Crystal; Symmetry; Functional; Hole polaron stabilization energy [meV]
Ba28Y2Te10S21; Cmmm; ML-r2SCAN+rVV10 and r2SCAN; 75
CsNa2AuS2; #58; ML-r2SCAN+rVV10 and r2SCAN; 94
Sr6Ta3Co3Bi2O22; P-1; ML-r2SCAN+U; 182
K2Rb2TiTe4; #7; ML-r2SCAN+rVV10 and r2SCAN; 54